Crystal	Symmetry	System	Method	Remark	Result
SmSrPt2Si2	Pmn21	(012) surface	ML-DFT-r2SCAN	-	surface energy σ 1.15 J/m²
amorphous 37Ga2O3-26.9Al2O3-21.3La2O3-14.8SiO2 (mol%)	-	-	ML-r2SCAN+rVV10	a learned potential made the glass	formation energy -2.87 eV atom⁻¹
LuOCl (lutetium oxychloride)	P4/nmm	Lu self-interstitial	ML-DFT-HSE06	further charges may be stable	E(+1/0) - E_VBM 5.42 eV
Al0.5625Ga0.4375As/GaAs0.75P0.25 on AlP(001)	-	-	ML-HSE06 + SOC	this method failed a lab check	hole barrier from the first layer into the second layer -0.19 eV
SiTe2S6	P2/m	(121) surface	ML-r2SCAN+rVV10	-	surface energy σ 0.21 J/m²
PbHgIn2I4	C2/m	-	ML-r2SCAN+rVV10	-	modulus of rigidity 8.1 GPa
bilayer ZnC4H2O4(H2O)2	-	-	ML-r2SCAN+rVV10	this method failed a lab check	reversible work of separation per unit interface area 0.621 J/m²
Zn2FeO2(LaO3)	Pbam	-	ML-r2SCAN+U and HSE06	-	static relative permittivity 23.0
β-(AlxGa1−x)2O3 (x = 0.25)/β-Al0.5In0.25Ga1.25O3 on β-AlIn0.25Ga0.75O3(001)	-	-	an ML model of a dielectric-dependent hybrid + SOC	this method failed a lab check	electron barrier from the first layer into the second layer -0.21 eV
ScAl3Se6	P-31c	temperature: 300	ML-r2SCAN+rVV10	-	r2SCAN-BTE orientationally averaged lattice thermal conductivity at room temperature in the isotopically pure limit 3.7 W/mK
amorphous Si21C50H29 (density 1.553 g/cm³)	-	-	ML-r2SCAN+rVV10	a learned potential made the glass	formation energy 0.27 eV atom⁻¹
ZnSnP4O12	C2/c	(021) face	ML-DFT-r2SCAN	-	ionization potential (IP) 7.13 eV